## Ba$_{3}$FeP$_{3}$ in P6$_{3}$/m
ML-r2SCAN results
pressure coefficient of the band gap dE_g/dP: -14 meV/GPa

## BaTi$_{10}$Al$_{15}$Ga$_{2}$Ag in P$\bar{3}$m1
ML-r2SCAN results
ε″(633 nm): 20.7

## HfZr2Co2Mg2As4 in Pmm2
ML-r2SCAN results
Fermi-level density of states: 0.302 per eV per atom

## Ca$_{2}$AgZn in Ama2
ML-r2SCAN+rVV10 results
imaginary dielectric function ε$_{2}$ (interband only) at 5 eV: 3.06

## RhIr3Ga4 in I4/mmm
ML-r2SCAN results
C$_{33}$: 299 GPa

## Ca$_{2}$CdHg$_{3}$Ir$_{12}$ in Cmmm
ML-r2SCAN results
modulus of elasticity in tension: 156 GPa

## ZnSb4(BH3)6S7 in P-1
ML-HSE06 results
estimated E$_{g}$ (with SOC): 3.35 eV

## TbFe4B in P6/mmm
ML-r2SCAN results
ratio of bulk to shear moduli (K/G): 1.71

## FeZrO3 in P21
ML-r2SCAN+U results
estimated minimum direct energy gap: 2.60 eV

## Cd$_{2}$SiSnP$_{4}$ in P4$_{2}$/mnm
ML-r2SCAN results
hole eff. mass (ab plane): 0.51 mₑ

## PdPo in P6$_{3}$/mmc
ML-r2SCAN results
ρλ product along the best axis: 9.6 ×10⁻¹⁶ Ω m²

## NbTaGeAs3 in Cm
ML-r2SCAN results
E$_{coh}$: 4.95 eV per atom

## In$_{8}$P$_{4}$Ir$_{6}$Pt$_{7}$Au in R$\bar{3}$m
ML-r2SCAN+rVV10 results
energy of the lowest plasmon mode: 16.7 eV

## C10H9AgF3N3O3S in P-1
ML-r2SCAN results
non-SOC r2SCAN band gap: 3.03 eV

## C2FeNi9 in P4/mmm
ML-r2SCAN results
reflectivity at 450 nm: 58.9 %

## LaNbO4 in C2/c
ML-HSE06 results
density ρ: 5.89 g/cm3

## V2W4Y2N5 in P-6m2
ML-r2SCAN results
E$_{coh}$: 6.65 eV per atom

## Ca2V12ZnGa12Ge3 in P63/mmc
ML-r2SCAN results
wavelength at the reflectance minimum: 502 nm

## Na$_{16}$Pu$_{12}$Cu$_{3}$NiSe$_{32}$ in P$\bar{6}$m2
ML-r2SCAN results
Fermi-level DOS including spin-orbit effects: 0.486 per eV per atom

## Cs$_{3}$RbH$_{4}$ in I4/mmm
ML-r2SCAN+rVV10 results
frequency of the highest longitudinal optical (LO) mode at the Γ point: 845 cm-1

## Li$_{9}$Al$_{2}$Ga$_{6}$N$_{11}$ in P2$_{1}$/m
ML-r2SCAN results
electron polaron effective mass: 0.343 mₑ

## PrO(NO$_{3}$) in Pcca
ML-r2SCAN results
θ$_{D}$ (from mean phonon frequency): 946 K

## Mg6PtAl3 in Pmmm
ML-PBEsol results
density ρ: 3.66 g/cm3

## SeV$_{2}$S$_{6}$ in R3
ML-r2SCAN+rVV10 and r2SCAN results
longitudinal piezoelectric e constant maximised over direction: 0.41 C/m²